# Values estimated by a neural network (not simulated directly)

ML-r2SCAN+U predicts that LaAgTeRhAuO8 (space group P42nm) has an incompressibility of 134 GPa.
ML-r2SCAN+rVV10 gives SrO2 (space group C2/c) an incompressibility of 84 GPa.
ML-DFT-r2SCAN gives K2Si2Bi4Pb2O13 (space group Cm) an incompressibility of 45.3 GPa.
ML-DFT-r2SCAN gives Ca8AgN4 (space group I4/m) an incompressibility of 48.2 GPa.